Machine-learning estimates (not first-principles results).

With ML-HSE06, we obtain for Co3VSe4 (12-32) [R3m] (from the bulk band edges) an ionisation energy of 5.84 eV.
With ML-r2SCAN, we obtain for CaY2Lu2MgO8 [Cmcm] a ΔE_f of -3.56 eV/atom.
Calculations on Y3NS3 [Pnma] with ML-r2SCAN yield a ΔE_f of -2.29 eV/atom.
With ML-r2SCAN, we obtain for amorphous Co67Ni7P26 (remark: a learned potential made the glass; the modulus is about 15% above a fully relaxed glass's) a Young modulus of 166 GPa.
With ML-r²SCAN+rVV10, we obtain for CuZr4H2O4·2H2O (100) [P21/c] an ionisation energy of 5.56 eV.
With ML-r2SCAN, we obtain for Ni2IrSi (001) [Fmmm] a H adsorption energy (r2SCAN) of -0.73 eV.
With ML-r2SCAN, we obtain for ZrTi2Sc3 [P4/mmm] an unscreened plasma frequency of 2.56 eV.
With ML-r²SCAN+rVV10 with HSE06 band edges, we obtain for a carbon dopant on an oxygen site in lead hydroxide chloride [C2/m] (remark: further charges may be stable) a (+1/0) charge transition level above the VBM of 2.13 eV.
With ML-r2SCAN, we obtain for the (011) surface of Ho3Cr2Ga6 [Pmmn] a WF of 3.90 eV.
Calculations on a niobium dopant on a zirconium site in zirconium oxide [Pbca] with ML-HSE06 (remark: further charges may be stable) yield a (0/−1) charge transition level above the VBM of 4.39 eV.
With ML-HSE06 with spin–orbit coupling, we obtain for Al0.25Ga0.75As/In0.5Al0.3125Ga0.1875As0.8125P0.1875, strained to AlAs (001) (remark: this method failed a lab check) a valence band offset ΔE_v (positive if lower in In0.5Al0.3125Ga0.1875As0.8125P0.1875) of -0.02 eV.
With ML-r²SCAN+rVV10, we obtain for amorphous 19.8Al2O3-32.3BaO-26.3HfO2-21.6ZrO2 (mol%) (remark: a learned potential made the glass) a ΔE_form of -3.45 eV/atom.
Calculations on crystalline WCoC2 deposited on a-Al2O3, with 2 O/nm² at the interface with ML-r2SCAN (remark: a learned potential made the glass) yield a work of adhesion W_ad for rigid separation of 1.85 J m-2.
With ML-r2SCAN, we obtain for the Ru impurity in Ni at T = 850 K a ΔG_seg at grain boundaries of -0.23 eV.
Calculations on Tl3SrScSe4 (001) [Cm] with ML-r²SCAN+rVV10 yield a surface energy of 0.26 J m-2.
With ML-r2SCAN, we obtain for amorphous Al69Hf31 (density 2.298 g/cm³) (remark: a learned potential made the glass) a static dielectric constant of 16.4.